Surrogate-model predictions

Crystal & Space group & System & Functional & Migration barrier [eV] \\
\hline
SiC & F$\bar{4}$3m & migration of the Co$_{Si}$–Va$_{Si}$ pair, 3C, q = +2 & surrogate r²SCAN & 5.35 \\
TiO$_2$ & P4$_2$/mnm & Br hopping between interstitial positions, rutile, q = +3 & ML-r²SCAN & 1.24 \\
ZnO & P6$_3$mc & Se hopping between interstitial positions, wurtzite, q = 0 & estimated r²SCAN & 0.83 \\
CaF2 & Fm-3m & vanadium migration by the interstitial mechanism, fluorite-type, charge +3 & ML-HSE & 2.04 \\
SiGe & F$\bar{4}$3m & Nb hopping between interstitial positions, ordered zinc-blende, q = 0 & ML-r²SCAN & 2.05 \\
AlN & P6$_3$mc & Ge hopping between interstitial positions, wurtzite, q = +2 & surrogate HSE & 1.09 \\
ZrO$_2$ & P2$_1$/c & Se hopping between interstitial positions, monoclinic, q = +2 & ML-estimated HSE & 2.59 \\
ZrSiO4 & I41/amd & In migration by the interstitial mechanism, zircon-type, charge +3 & estimated r²SCAN & 0.42 \\
GeO2 & P42/mnm & N migration by the interstitial mechanism, rutile, charge 0 & surrogate r²SCAN & 1.29 \\
InP & F$\bar{4}$3m & migration of the C$_{P}$–Va$_{P}$ pair, zinc-blende, q = -2 & ML-r²SCAN & 2.14 \\
In$_2$O$_3$ & Ia$\bar{3}$ & Fe hopping between interstitial positions, bixbyite, q = 0 & ML-estimated r²SCAN & 0.82 \\
TiSi2 & Fddd & Ni migration by the vacancy mechanism, C54, on Si's site, paired with a vacancy of Si & ML-r²SCAN & 1.2 \\
SnO & P4/nmm & Co hopping between interstitial positions, tetragonal, q = +3 & ML-r²SCAN & 1.02 \\
Ge & Fd$\bar{3}$m & Co hopping between interstitial positions, diamond-cubic, q = 0 & ML-HSE & 0.12 \\
GaP & F$\bar{4}$3m & Mo hopping between interstitial positions, zinc-blende, q = +3 & ML-estimated HSE & 1.86 \\
BAs & F$\bar{4}$3m & migration of the Zr$_{B}$–Va$_{B}$ pair, zinc-blende, q = -1 & ML-r²SCAN & 3.74 \\